Output of a DFT surrogate for known or invented materials:

When the (0001) surface of TlAmTe2 (space group R-3m) is calculated with ML-RPBE, the H adsorption energy (RPBE) is 0.7 eV.
We ran ML-r2SCAN on Mn2BiAs(100) (space group Pnma) and found that its r²SCAN adsorption energy of CH3 is 0.6 eV.
When Y2Pt2Bi(010) (space group Cmmm) is calculated with an ML model of the study of adsorption in HSE06+D4 (starting from r2SCAN's structures), the adsorption energy ΔE_Cl calculated with HSE06+D4 is -2.1 eV.
When W2N3(100) (space group Pnma) is calculated with ML-RPBE, the O adsorption energy (RPBE) is 0.1 eV.
When NiRh6Y17(010) (space group Immm) is calculated with ML-BEEF-vdW, on RPBE's structures, the E_ads of COOH (BEEF-vdW) is -2.7 eV.
We ran ML-r2SCAN on Ca3Y2Si2O8(010) (space group P21/m) and found that its r²SCAN adsorption energy of CO is -1.2 eV.
When FeNi4(100) (space group Cmmm) is calculated with ML-RPBE, the H adsorption energy (RPBE) is -0.5 eV.
We ran ML-RPBE on Sm4NiCu3(001) (space group Pmm2) and found that its H adsorption energy (RPBE) is -0.5 eV.
We ran ML-RPBE on the (102) surface of FeB (space group I41/amd) and found that its N adsorption energy (RPBE) is -0.2 eV.
We ran ML-RPBE on KPtAs(110) (space group P213) and found that its DFT-RPBE CO adsorption energy is -1.2 eV.
We ran ML-RPBE on LiCo2Ge(111) (space group Fm-3m) and found that its H adsorption energy (RPBE) is -0.7 eV.
When the (001) surface of NiMnZn2 (space group Pmmn) is calculated with an ML model of the study of adsorption in HSE06+D4 (starting from r2SCAN's structures), the NH3 adsorption energy (HSE06+D4) is -0.8 eV.
We ran an ML model of the study of adsorption in HSE06+D4 (starting from r2SCAN's structures) on the (011) surface of PrTiC2 (space group Pmmn) and found that its adsorption energy ΔE_N calculated with HSE06+D4 is -1.9 eV.
When Ta8Mn3FeCo27Mo9(010) (space group P1) is calculated with an ML model of the study of adsorption in HSE06 (starting from r2SCAN's structures), the E_ads of CO (HSE06) is -2.3 eV.
We ran ML-RPBE on Mn3NiSi4(100) (space group P21) and found that its DFT-RPBE OH adsorption energy is -0.5 eV.
We ran ML-RPBE on PrScAg2Ir2(103) (space group I4/mmm) and found that its H adsorption energy (RPBE) is -0.7 eV.
When Hf2TaC(110) (space group C2221) is calculated with ML-r2SCAN, the r²SCAN adsorption energy of CO is -3.5 eV.
When Hf6Ni7(0001) (space group R-3m) is calculated with ML-r2SCAN, the H adsorption energy (r2SCAN) is -1.0 eV.
We ran ML-r2SCAN on Ga4P2O9(20-1) (space group P21/m) and found that its S adsorption energy (r2SCAN) is 0.3 eV.
When Mn2Zn2Cd4Cu(111) (space group Pnma) is calculated with an ML model of the study of adsorption in HSE06+D4 (starting from r2SCAN's structures), the adsorption energy ΔE_H calculated with HSE06+D4 is -0.2 eV.
When ZnCu(211) (space group Pm-3m) is calculated with ML-r2SCAN, the r²SCAN adsorption energy of H2O is -0.4 eV.
We ran an ML model of the study of adsorption in HSE06 (starting from r2SCAN's structures) on Y2NiZn(001) (space group P21/m) and found that its hybrid-DFT (HSE06) adsorption energy for *H is -0.8 eV.
We ran an ML model of the study of adsorption in HSE06+D4 (starting from r2SCAN's structures) on TmCuMo2O8(111) (space group C2/c) and found that its adsorption energy ΔE_F calculated with HSE06+D4 is -0.1 eV.
When the (100) surface of Ir2Sb3 (space group Fdd2) is calculated with an ML model of the study of adsorption in HSE06 (starting from r2SCAN+rVV10's structures), the hybrid-DFT (HSE06) adsorption energy for *S is -0.5 eV.